Task: estimate the ML-r2SCAN with HSE06 band edges result for an O_i center in triclinic Hf3O8Th (space group P-1, #2) (defect formation energy minimized over growth conditions) (remark: further charges may be stable).
Answer: formation energy with Fermi level in mid gap 0.9 eV

Task: estimate the ML-DFT (r2SCAN) result for the (001) surface of La9Sn3PbO5 (space group P-1).
Answer: work function 2.5 eV